Estimates for ideal, clean interfaces

According to ML-predicted r²SCAN+rVV10, pyrite CoS2(100) grown on tetragonal Pd4Se(001) has a work of separation (WoS) of 1.9 J/m2.
At the ML-predicted r²SCAN+rVV10 level, hexagonal Zr(0001) grown on triclinic Nb2Se9(001) (remark: this method failed a lab check: work of separation) shows a work of separation (WoS) of 3.6 J/m2.